Estimates, from a fitted model

ML-estimated energy of formation [eV/atom]:
O$_{6}$Cl$_{6}$: -0.15
Ag3RhS3 (R3c): -0.26
Ge(W$_{3}$S$_{4}$)$_{2}$ (No. 148): -0.60
TlI$_{2}$Br: -0.46
CsAuBr4: -0.9
NaRb2NdCl6: -2.4
NiCo$_{2}$Sn: -0.10
Nd$_{3}$In$_{3}$WO$_{12}$: -2.8
PtRb2Cl4: -1.6
CsYO$_{2}$: -3.0
YSc$_{2}$: -0.13
Er$_{3}$P$_{2}$: -1.5
SrSb$_{2}$H$_{2}$PdO$_{8}$: -1.7
Na$_{2}$Sr$_{4}$Cl$_{8}$O$_{9}$: -1.6
Mg3Pb: -0.14
Li$_{2}$BiI$_{5}$: -0.8